ML-r2SCAN gives a dilute Fe solute in Sn (I41/amd) a heat of solution from its element of 1.41 eV.